Nb₂B₃(010) on a LiF(100) substrate by ML-r2SCAN+rVV10 (remark: this method failed a lab check) -> work of separation 0.6 J/m²
MgSb₂O₆(001) on a cubic CsPbBr₃(100) substrate by ML-r2SCAN+rVV10 (remark: this method failed a lab check) -> work of separation 1.0 J/m²
Ir(111) on a SrSnO₃(010) substrate by ML-r2SCAN+rVV10 (remark: this method failed a lab check) -> work of separation 2.1 J/m²
SnTe(100) on a MgAl₂O₄(100) substrate by ML-r2SCAN+rVV10 (remark: this method failed a lab check) -> work of separation 1.0 J/m²